ML-r2SCAN+rVV10 predicts that CaBe4Zn4SeS8 (P-1, triclinic) has an estimated band gap of 3.36 eV.
ML-r2SCAN+rVV10 predicts that amorphous Hf75Zr16Si9 oxide (remark: a learned potential made the glass) has a formation energy of -3.65 eV/atom.
ML-DFT (r2SCAN) predicts that an AgHgSi3P5(001) slab (C2, monoclinic) has an ionization energy of 5.03 eV.
ML-r2SCAN+rVV10 gives a Lu2AgAsTe2(11-29) slab (R-3m, rhombohedral) a surface energy of 0.66 J/m².
ML-DFT (r2SCAN) gives C5H9NO3S (P-1) (remark: without LO-TO splitting) a highest zone-center phonon of 3325 cm⁻¹.
ML-r2SCAN+rVV10 predicts that SrHoAsO5 (Pc, monoclinic) has a formation energy of -2.84 eV per atom.
ML-r2SCAN+rVV10 predicts that glassy Si0.7N0.09H0.21 (1.981 g/cm3) (remark: a learned potential made the glass) has a formation energy of 0.07 eV/atom.
ML-HSE06 + SOC predicts that the In0.0625Al0.3125Ga0.625N/In0.125Al0.25Ga0.625N heterojunction, coherently strained to (10−10)-oriented GaN (remark: this method failed a lab check) has an electron barrier from the first layer into the second of -0.22 eV.
ML-DFT (r2SCAN) predicts that CaHg2B6O11F2 (P2_1, monoclinic) has a bulk modulus of 93 GPa.
ML-r2SCAN+rVV10 predicts that Pr2SiC23N(PBr6)Br6 (P1, triclinic) has a bulk modulus of 59 GPa.
an ML model of a dielectric-dependent hybrid + SOC predicts that KNbO3/SrZr0.25Sn0.75O3 on SrGeO3(001) (remark: this method failed a lab check) has a hole barrier from the first layer into the second of 0.51 eV.
ML-hybrid DFT (HSE06) predicts that ZrNbFeCoSnTe (R3m, rhombohedral) has an estimated band gap of 1.42 eV.
ML-r2SCAN+U and HSE06 gives Sr2FeNbO6 (R3, rhombohedral) an electronic permittivity of 4.64.
ML-DFT (r2SCAN) gives a Sc2Ir3Ga9(023) slab (C2/c, monoclinic) a surface energy of 1.49 J/m².
ML-r2SCAN+D3 predicts that amorphous As27Si17Se33S23 (remark: a learned potential made the glass) has an estimated gap without tail states of 2.08 eV.
ML-r2SCAN+rVV10 predicts that glassy Al2O3-SrO (33.3 mol% SrO, balance Al2O3) (remark: a learned potential made the glass) has a formation energy of -3.26 eV/atom.
ML-DFT (r2SCAN) gives crystalline W3Mo on top of HfSiO4, interfacial oxygen 2 nm⁻² (remark: a learned potential made the glass) a unrelaxed work of separation of 1.59 J/m².
ML-r2SCAN+rVV10 predicts that P6/mmm YB2(10-11) on R-3m TlSbTe2(10-14) (remark: this method failed a lab check) has a work of separation of 1.46 J/m².
ML-r2SCAN+rVV10 with HSE06 band edges predicts that the SrNbO3(101)/PbZrO3(001) interface (remark: this method failed a lab check) has an electron barrier of -0.02 eV.
ML-DFT (r2SCAN) gives AgRhS2 (C2/m, monoclinic) an estimated band gap of 0.67 eV.
ML-r2SCAN+rVV10 gives amorphous Si74Ba10Cu10Y6 oxide (remark: a learned potential made the glass) a formation energy of -2.98 eV/atom.
ML-DFT (r2SCAN) predicts that BaLa on top of SiO2 (remark: a learned potential made the glass; this method failed a lab check) has an effective work function of 2.83 eV.
ML-hybrid DFT (HSE06) gives K4Mn3Cl10 (Aem2, orthorhombic) an estimated band gap of 5.26 eV.
ML-DFT (r2SCAN) predicts that Sr2Sc2(Gd2O5)(GdO3)2 (P-1, triclinic) has a formation energy of -3.59 eV per atom.